{"formula": "CuF3", "sg": "P21/m", "xc": "ML-r²SCAN", "phonon free energy Fph(600 K) [meV atom⁻¹]": -70}
{"formula": "Ti3MgGa2C2", "sg": "P3m1, No. 156", "xc": "ML-r²SCAN", "unscreened plasma energy (minimum over polarisation directions) [eV]": 1.38}
{"formula": "V6CoGe", "sg": "Pm-3", "xc": "ML-r²SCAN", "cohesive energy with SOC [eV atom⁻¹]": 4.79}
{"formula": "K(C2Cu5O2N)(NO3)", "sg": "Cc", "xc": "ML-r²SCAN", "hole mass parallel to the c-axis [m_0]": 2.47}